1. HgGa2O4 (mercury gallium oxide) [Fd-3m, No. 227], (111) surface, from the bulk band edges: ML-HSE ionization potential 6.5 eV